melt-quenched amorphous Al2O3-Y2O3-SrO-SiO2 (35.7 mol% SrO, 19.4 mol% Y2O3 and 9.3 mol% SiO2, balance Al2O3) / ML-r²SCAN (remark: a learned potential made the glass) / estimated band gap including tail states: 4.07 eV
Mn3Cu4Te in Amm2, no. 38 / ML-r²SCAN / G: 32.3 GPa
MgGaVO4 in Imma, no. 74 / ML-r²SCAN+U / formation energy per atom: -2.60 eV/atom
melt-quenched amorphous Pb19Se61Te20 / ML-r²SCAN+rVV10 (remark: a learned potential made the glass) / Young's modulus E: 18.7 GPa
monolayer GaTe on ZrN(100) / ML-r²SCAN+rVV10 with HSE06 band edges (remark: this method failed a lab check) / Schottky barrier Φ_n: 0.30 eV
RbOsH2Br8 in C2/m, no. 12 / ML-r²SCAN+rVV10 / electron band mass: 3.0 m0
melt-quenched amorphous Ba₃₄.₅Hf₁₀.₃O₅₅.₂ / ML-r²SCAN (remark: a learned potential made the glass) / total dielectric constant (electronic + ionic): 16.7
BaCuScTe2Se in Cmcm, no. 63, Zr incorporated on the Sc sublattice (Zr_Sc) / ML-HSE06 (remark: further charges may be stable) / E(+1/0) - E_VBM: 0.86 eV